- a-Ga38As17Se45 (at.%): ML-r2SCAN+D3 (remark: a learned potential made the glass) formation energy per atom -0.48 eV/atom